Task: estimate the ML-r2SCAN+rVV10 with HSE06 band edges result for the cubic K₂PtCl₆ (100)/tetragonal LaOF (100) heterointerface, coincidence cell 2.
Answer: ΔE_v (film relative to the substrate) -0.70 eV